Estimates, from a fitted model

Each compound, then its ML-estimated bandgap [eV]
Ge0.94Sn0.06S [Pnma], 1.53
Rb2ZnSi3Te8, 1.67
Bi12PTe20, 0.20
CoCr6H9C6O3, 1.28
Ge(InSe2)2, 1.44
Ba6Sm3In5Se18, 2.17
La0.4Tb1.6ZrS5, 1.63
DyGa0.08B0.92P3, 1.20
Sc0.8Y0.2HSe, 1.46
Cd0.1Zn0.9S, 3.39
Ba2CrCl7, 3.10
NaFeTe3O8, 2.61
Pb2Si4O9F2, 5.01
CoH11S2O13, 3.87
Ba2Sn2PdO8, 2.32
Nb2PdO6, 1.74